Surrogate-model predictions for known or invented materials (not first-principles results):

monolayer HfSe2 on TiN(100)
functional: ML-r2SCAN+rVV10 with HSE06 band edges
remark: this method failed a lab check
n-type barrier height: 0.14 eV

interface of Ge0.0625Si0.9375 with Ge0.125Si0.875 grown on Ge0.96875Sn0.03125(001)
functional: ML-HSE06+SOC
remark: this method failed a lab check
ΔE_c (Si0.875Ge0.125 relative to Si0.9375Ge0.0625): 0.05 eV

Ca11La2Ag24Rh7 (R3m)
functional: ML-r2SCAN
enthalpy of formation: -0.28 eV atom⁻¹

Nb12Tl12Ir2O45 (Cc, no. 9)
functional: ML-r2SCAN+rVV10
enthalpy of formation: -2.16 eV atom⁻¹

RbSb2Se4 (P-1, no. 2), (10-1) facet
functional: an ML model of the study of adsorption in HSE06 (starting from r2SCAN+rVV10's structures)
HSE06 ΔE_ads(S): 0.57 eV

I-42m silver zinc tin sulfide (001)/Pmc2_1 ScAlN2 (100) [wurtzite (11-20)] stack
functional: ML-r2SCAN+rVV10
remark: this method failed a lab check
interfacial work of separation: 1.14 J/m²

interface of Pb0.5Ca0.5TiO3 with KNb0.25Ta0.75O3 grown on PrAlO3(001)
functional: an ML model of a dielectric-dependent hybrid+SOC
remark: this method failed a lab check
ΔE_c (KTa0.75Nb0.25O3 relative to Ca0.5Pb0.5TiO3): -0.30 eV

In2Nb3PtAs4 (P-4m2, no. 115)
functional: ML-r2SCAN
bulk modulus B_0: 124 GPa